Estimates for ideal, clean interfaces

Formula	Functional	Remark	Interfacial work of separation [J m⁻²]
I4/mmm NbPd3(101) on P21/m HfTe3(001)	ML-estimated r2SCAN+rVV10	-	2.53
Fm-3m NdTe(100) on top of P2_1/m PbTi3O7(001)	ML-estimated r2SCAN+rVV10	this method failed a lab check: work of separation	1.48
Pnma ZrGe(010) on top of P6_3/mmc Mg(0001)	ML-estimated r2SCAN+rVV10	-	1.69
I-42d SiO2(110) on top of Pm-3m RbCaF3(100)	ML-estimated r2SCAN+rVV10	-	1.36
In(101) on a BeAl2O4(101) substrate	ML-estimated r2SCAN+rVV10	this method failed a lab check: a work of adhesion's change between two substrates	0.71
P-4m2 AlInAs2(001) [zincblende (100)] on top of F-43m BN(100)	ML-estimated r2SCAN+rVV10	-	1.35
I4_1/amd Mo2N(001) on top of F-43m TiCoSb(100)	ML-estimated r2SCAN+rVV10	this method failed a lab check: work of separation	2.93
Pm-3m YB6(110) on top of Cmcm Pd3Te2(010)	ML-estimated r2SCAN+rVV10	-	2.46
R-3m Y2C(0001) on top of I-42m Cu2CdGeTe4(001)	ML-estimated r2SCAN+rVV10	this method failed a lab check: work of separation	2.21
Fm-3m Ir(110) on top of C2/m Pt3Si(10-1)	ML-estimated r2SCAN+rVV10	-	4.41
R32 Ni3S2(10-11) on R-3m KLaTe2(0001)	ML-estimated r2SCAN+rVV10	this method failed a lab check: work of separation	0.29
P6/mmm YGa2(11-20) on top of C2/m NbSb2(001)	ML-estimated r2SCAN+rVV10	-	2.27
P63/mmc Zn(0001) on F-43m AlAs(110)	ML-estimated r2SCAN+rVV10	this method failed a lab check: work of separation	0.7
Pm-3m Sc3InN(100) on top of Pa-3 MgTe2(100)	ML-estimated r2SCAN+rVV10	this method failed a lab check: work of separation	2.73
F-43m CdS(110) on top of P4/nmm Bi2OS2(001)	ML-estimated r2SCAN+rVV10	-	0.48
Fm-3m MgSe(100) on top of Pm-3m BaZrO3(100)	ML-estimated r2SCAN+rVV10	-	0.68
Pm-3m CuAu3(100) on P21/c Ba2TiO4(001)	ML-estimated r2SCAN+rVV10	this method failed a lab check: work of separation	0.79
Pm-3m RbHgF3(110) on Pnma SrHfO3(001)	ML-estimated r2SCAN+rVV10	-	1.86
P2_1/m Pt6Si5(001) on top of Fm-3m LaBi(100)	ML-estimated r2SCAN+rVV10	-	1.84
Pm-3n Nb3Au(110) on top of P-4m2 AlInAs2(100) [zincblende (110)]	ML-estimated r2SCAN+rVV10	this method failed a lab check: work of separation	2.78
Fm-3m HfC(100) on top of Cmce Ga(111)	ML-estimated r2SCAN+rVV10	-	1.9
P-3m1 NiTe2(0001) on top of Fd-3m HfMo2(111)	ML-estimated r2SCAN+rVV10	-	3.11
Pm-3n Mo3Ge(100) on top of Pm-3m TmAu(100)	ML-estimated r2SCAN+rVV10	-	3.76
Au(001) on a VSi2(0001) substrate	ML-estimated r2SCAN+rVV10	this method has passed no lab check, and failed one on pairs that react	2.62
Pm-3m NiAl(111) on top of Fd-3m LaMg2(111)	ML-estimated r2SCAN+rVV10	-	3.05
Pm-3m YZn(110) on top of Im-3m Li(111)	ML-estimated r2SCAN+rVV10	-	1.36
P-3m1 TiSe2(0001) on top of Pm-3m SmRh(110)	ML-estimated r2SCAN+rVV10	-	1.62
R-3m Bi(0001) on top of Ibam Ti6Ge5(011)	ML-estimated r2SCAN+rVV10	-	1.45
P63/mmc Ru(0001) on R-3m Bi(01-12)	ML-estimated r2SCAN+rVV10	-	2.68
P6_3/mmc Ru(0001) on top of I4_1/amd Sn(110)	ML-estimated r2SCAN+rVV10	-	3.08
Pbam Ru5Si3(010) on top of Pnma Cr3C(011)	ML-estimated r2SCAN+rVV10	-	5.23
P4/mmm TiAl(001) on Pm-3n Nb3Ge(100)	ML-estimated r2SCAN+rVV10	-	4.05